Properties predicted by machine learning for real and hypothetical materials (not simulated directly):

## amorphous Si66Ba20Hf14 oxide
ML-r2SCAN+rVV10 results
remark: a learned potential made the glass
density: 3.91 g/cm³

## glassy S0.55Ta0.25As0.2
ML-r2SCAN+rVV10 results
remark: a learned potential made the glass
density: 5.80 g/cm³

## amorphous Si67Te22Zr11 oxide
ML-r2SCAN+rVV10 results
remark: a learned potential made the glass
density: 3.31 g/cm³

## amorphous W23Te52Se25
ML-r2SCAN+rVV10 results
remark: a learned potential made the glass
density: 6.43 g/cm³